Estimated by a model fitted to DFT

compound	method	remark	result
hexagonal NbAu₂(101̄0)/trigonal MgCl₂(0001) junction	ML-r2SCAN+rVV10	this method failed a lab check: work of separation	work of interfacial separation 0.3 J/m^2
I41/amd Sn(100) on R3m GeTe(11-20)	ML-r2SCAN+rVV10	this method failed a lab check: work of separation	work of interfacial separation 0.69 J/m^2
orthorhombic ZrO₂(110)/cubic HfO₂(110) junction	ML-r2SCAN+rVV10	-	work of interfacial separation 3.62 J/m^2
tetragonal V₃B₂(100)/orthorhombic Ag₂SeO₄(011) junction	ML-r2SCAN+rVV10	this method failed a lab check: work of separation	work of interfacial separation 4.11 J/m^2
Im-3m W(110) on Pmn21 Cu2HgSiSe4(010)	ML-r2SCAN+rVV10	this method failed a lab check: work of separation	work of interfacial separation 2.1 J/m^2
cubic LaPb₃(110)/monoclinic InNbO₄(010) junction	ML-r2SCAN+rVV10	this method failed a lab check: work of separation	work of interfacial separation 1.43 J/m^2
cubic Fe(110)/cubic CaF₂(110) junction	ML-r2SCAN+rVV10	this method failed a lab check: work of separation	work of interfacial separation 0.62 J/m^2
orthorhombic SiS₂(010)/hexagonal MoSe₂(0001) junction	ML-r2SCAN+rVV10	-	work of interfacial separation 0.22 J/m^2
tetragonal Rb₂CaH₄(001)/orthorhombic BiF₃(010) junction	ML-r2SCAN+rVV10	-	work of interfacial separation 0.29 J/m^2
Pm-3m TaIr3(110) on P4/mbm Nb3B2(110)	ML-r2SCAN+rVV10	-	work of interfacial separation 5.41 J/m^2
cubic PaIr₃(111)/rhombohedral B₁₃C₂(0001) junction	ML-r2SCAN+rVV10	-	work of interfacial separation 5.38 J/m^2
cubic ScSb(100)/orthorhombic LaRh(010) junction	ML-r2SCAN+rVV10	-	work of interfacial separation 1.2 J/m^2
interface between Ca(111) and GaN(112̄0)	ML-r2SCAN+rVV10	this method failed its lab check	work of separation (WoS) 2.14 J/m^2
monoclinic Ag₂ZnSiS₄(010)/tetragonal PbTiO₃(100) junction	ML-r2SCAN+rVV10	-	work of interfacial separation 0.55 J/m^2
cubic La₂Zr₂O₇(110)/orthorhombic Rb₂S₃(100) junction	ML-r2SCAN+rVV10	-	work of interfacial separation 0.52 J/m^2
monoclinic TiS₃(001)/cubic ZnGa₂O₄(110) junction	ML-r2SCAN+rVV10	-	work of interfacial separation 0.36 J/m^2